Be2AlSbS2 (Cmc21) was studied in ML-HSE06, where its estimated band gap equals 2.45 eV.
Ba11GeO12 (P-3m1) was studied in ML-HSE06, where its estimated band gap equals 2.30 eV.
Within ML-HSE06, ZrN2 (zirconium nitride) (P-1) is found to have an estimated band gap of 1.00 eV.
AgZn2AlO4 (silver zinc aluminum oxide) (I-42m) was studied in ML-HSE06, where its estimated band gap equals 2.01 eV.
Within ML-HSE06, ScIn2F7 (Cm) is found to have an estimated band gap of 4.04 eV.
Within ML-HSE06, K2CoAcF8 (potassium cobalt actinium fluoride) (P-1) is found to have an estimated band gap of 4.01 eV.
Within ML-HSE06, ZrSn4O10 (P-1) is found to have an estimated band gap of 3.54 eV.
MnCr2Mo3O11 (R-3) was studied in ML-GW (G₀W₀@HSE06), where its estimated band gap equals 2.01 eV.
Within ML-HSE06, AgBi2F11 (silver bismuth fluoride) (P2/m) is found to have an estimated band gap of 1.15 eV.
Within ML-HSE06, As5In7Te3 (R3m) is found to have an estimated band gap of 0.53 eV.
germanium monoselenide (Pnma) was studied in ML-HSE06+D3, where its estimated band gap equals 1.31 eV.
Within ML-HSE06, Pu2Tl2Ni3Cl2F14 (Cm) is found to have an estimated band gap of 2.40 eV.
Within ML-HSE06, BaAg2O4 (barium silver oxide) (Fmmm) is found to have an estimated band gap of 2.48 eV.
KSnSe4 (potassium tin selenide) (P21/c) was studied in ML-HSE06, where its estimated band gap equals 1.70 eV.
Within ML-HSE06, As2Ba3BiN3Sr6 (P-1) is found to have an estimated band gap of 1.17 eV.
Within ML-HSE06, TlPuF4 (thallium plutonium fluoride) (P4/mmm) is found to have an estimated band gap of 3.10 eV.